Formula & Symmetry & Theory & Cohesion energy calculated with SO coupling [eV atom⁻¹] \\
\hline
Bi3LaMgSb & P4/mmm, no. 123 & ML-r2SCAN & 2.72 \\